# Properties predicted by machine learning (not first-principles results)

* Ga5IrLa in #123: ML-r²SCAN formation energy per atom -0.57 eV per atom